Estimates, from a fitted model

For each compound: ML-estimated electron effective mass [free electron masses]; ML-estimated energy of formation [eV/atom]; ML-estimated bandgap [electron volts]; ML-estimated static dielectric constant
HgCr₁.₈₈Al₀.₁₂Se₄ is 0.152 -0.61 0.73 16.3
Cs₆ZnCo₅S₁₀ is 9.9 -1.01 1.78 8.3
Cd₀.₅₇Hg₀.₄₃Te is 0.0411 -0.35 0.50 14.5
ordered Al₀.₅In₁.₅Cd₀.₇₅Hg₀.₂₅Se₄ is 0.146 -0.72 1.87 11.1
ScAlZn₂O₅ is 0.475 -2.86 4.60 11.0
KI₃ is 0.64 -0.84 1.71 7.0
Li₅InSe₄ is 0.318 -1.24 2.90 8.9
Rb₃Ba₃Na₂Zn₂P₅ is 0.389 -0.80 1.38 15.9